Machine-learning estimates (not simulated directly):

compound	space group	system	method	ionization potential [eV]
Y(HCS2)3	R3m	(11-20) surface, from the bulk band edges	ML-r²SCAN+U	6.22
(01-18) Na2Mg5Pd4F24 surface	R-3m	from the bulk band edges	ML-HSE06	9.02
(010) NaCrF7 surface	Pnma	from the bulk band edges	ML-HSE06	10.74
(010) Na2TiN2 surface	Ibam	from the bulk band edges	ML-HSE06	2.92
(100) MgTiN2 surface	I4_1/amd	from the bulk band edges	ML-HSE06	4.55
(001) K2Pd3S4 surface	Fmmm	from the bulk band edges	ML-r²SCAN+rVV10	3.99
(110) Ca6ZrS8 surface	Fm-3m	from the bulk band edges	ML-HSE06	5.50
(111) SrEuF4 surface	P4/mmm	from the bulk band edges	ML-HSE06	4.02
(010) trilithium niobate surface	C2/c	from the bulk band edges	ML-HSE06	7.37
(311) Ba2ZnHfS5 surface	Cmc2_1	from the bulk band edges	ML-HSE06	5.84
(150) Y3NbO7 surface	Cmcm	from the bulk band edges	ML-r2SCAN	6.39
(010) GeB4O7 surface	Pmn2_1	from the bulk band edges	ML-r2SCAN	6.68
SnPt3O8	R-3m	(0001) surface, from the bulk band edges	ML-r²SCAN+rVV10	7.41
BeV3O8	Iba2	(110) surface, from the bulk band edges	ML-r²SCAN+U	6.76
(112) KPtPS4 surface	I4/mcm	from the bulk band edges	ML-r²SCAN+rVV10	5.54
(101) HgC12F23 surface	P-1	from the bulk band edges	ML-r2SCAN	7.28
(010) Mg2Zn3Cd3S8 surface	P-1	from the bulk band edges	ML-HSE06	6.89
Rb7LiLa2Re9S23	P1	(1-11) surface, from the bulk band edges	ML-r2SCAN	4.23
(1-20) C13H20BNO2 surface	P-1	from the bulk band edges	ML-r²SCAN+rVV10	5.47
(20-1) Ga3O4 surface	C2/m	from the bulk band edges	ML-r2SCAN	7.74
(001) strontium yttrium tantalate surface	C2/m	from the bulk band edges	ML-HSE06	4.57
(10-2) MnFeF5 surface	C2/c	from the bulk band edges	ML-HSE06	7.43
(10-10) RbPdF5 surface	P-62c	from the bulk band edges	ML-HSE06	9.82
Ba7Zr6O19	C2/m	(201) surface, from the bulk band edges	ML-HSE06	5.38